Rough figures, taken from calculations and perturbed at random.

We consider Ge on (001)-oriented Si0.25Ge0.75 with Sn occupying Ge or Si lattice sites at the interface (1.59×10¹⁴ per cm²) (remark: the alloy is an ordered stand-in), for which the approximate r2SCAN meta-GGA impurity energy at the interface relative to the Ge interior is about 0.01 eV.
The value we adopt for the approximate HSE06 hybrid DFT E_CBM - E(6+/4+) of S on O's site next to interstitial Cu in monoclinic HfO2 (P21/c) (remark: S_O–Cu_i(+6) may not be converged; a level of S_O–Cu_i may be missing) is about 5.56 eV.
Within approximate r2SCAN meta-GGA, the maximum E_saddle among steps that move the dopant for P migration by the vacancy mechanism in AlAs (F-43m, zinc-blende, on As's site, paired with a vacancy of As, charge +1) (remark: The lowest form's or the saddle's largest moves, in the smaller cell and then in HSE06, add up to over 0.8 Å, so HSE06's value is less sure) comes to 2.2 eV.
Going by approximate HSE06 hybrid DFT, the association energy for neutral pair from neutral constituents (positive means attraction) for the B-F pair (B_Si–F_i) in 4H-carborundum (remark: B_Si–F_i can rearrange into a lower defect) should be about 3.88 eV.
[approximate r2SCAN meta-GGA] The three-dimensional migration energy for interstitial Ga diffusion in diamond-cubic elemental silicon (+1 charge state) is about 1.40 eV.
For a system consisting of a film of arsenic trisulfide (010) on cesium hexachloroplumbate(IV) (110), the approximate r2SCAN+rVV10 with HSE06 band edges conduction band offset (film relative to the substrate) is about 2.4 eV.
Here the ΔE_seg (bulk reference) for a-Co0.50Si0.50/Si (contact sample 3, dopant: P_Si, plane 4, site 1, NN: 4 Si) is given by approximate r2SCAN (VASP, relaxed) as -1.0 eV.
For F incorporated on the O sublattice (F_O) in bixbyite yttrium sesquioxide, we find the approximate HSE06 hybrid DFT E_CBM - E(1+/1-) to be 0.1 eV.
The approximate r2SCAN (VASP, on a learned potential's structure, coarse mesh) number for the segregation energy normalised per defect of a Σ3 twist (110) grain boundary in Mo with C in hole 2 is -1.0 eV.
The approximate r2SCAN meta-GGA migration barrier within the (0 0 1) plane for interstitial Ru diffusion in wurtzite beryllium monoxide (+1 charge state, unpaired electrons: 1) is about 1.12 eV.
Note on HfZn2 on c-BN(110) (remark: this method failed its lab check): barrier height Φ_Bn with approximate r2SCAN with HSE06 band edges is 2.48 eV.
With exchange and correlation described by approximate r2SCAN+rVV10 with HSE06 band edges, the valence band offset (bottom layer relative to the top layer) for the 2D heterostructure ZrSSe/tungsten disulfide (remark: this method failed a lab check: barrier for holes) is about 0.28 eV.
With approximate r2SCAN meta-GGA, the minimum energy found with respect to the nearest pair for charge +3 and defect–defect distance 3.43 Å for the Si-vacancy pair (Si_Al–Va_O) in corundum (aluminum(III) oxide) (remark: Si_Al–v_O can rearrange into a lower defect) is about -0.19 eV.
For MnIr(101) covered by iron distannide (110), the approximate r2SCAN+rVV10 interfacial work of separation is 3.24 J m⁻².
The entry for Sn in place of Ga or In at the interface of In0.5Ga0.5As on InP(001) (1.43×10¹⁴ per cm²) records the approximate HSE06 hybrid DFT site energy when replacing indium in the second atomic layer of In0.5Ga0.5As, with the main interface site taken as zero as -0.03 eV.
Note that the approximate r2SCAN+rVV10 with HSE06 band edges valence band offset (film relative to the substrate) for a film of nickel fluoride (110) on cubic zinc sulfide (110) is -2.5 eV.
For a system consisting of P in a void of the film (site 3, with 1 Ti and 4 Si as neighbours) at a contact of amorphous Ti0.50Si0.50 on Si, sample 6, the approximate r2SCAN (VASP, unrelaxed) ΔE_seg (bulk reference) is 2.02 eV.
